compound, symmetry, functional, predicted band-gap energy [eV]
orthorhombic Co₈Rh₂Ni, #69, ML-HSE06, 0.0
monoclinic Fr₄H₂SeSO, #14, ML-HSE06, 2.7